Compound	Functional	Remark	Result
amorphous SiO2/HfO2 with an oxide layer of 75% Be and 25% B	ML-r2SCAN meta-GGA	a learned potential made the glass; this method failed a lab check; the HfO2 is largely crystalline	shift in threshold voltage 0.08 V
β-In$_{0.25}$Al$_{0.75}$GaO$_3$/β-Al$_{1.5}$In$_{0.25}$Ga$_{0.25}$O$_3$, strained to β-AlGaO$_3$ (001)	an ML model of a dielectric-dependent hybrid+SOC	this method failed a lab check	conduction band lineup (β-Al$_{1.5}$In$_{0.25}$Ga$_{0.25}$O$_3$ measured from β-Al$_{0.75}$In$_{0.25}$GaO$_3$) 0.5 eV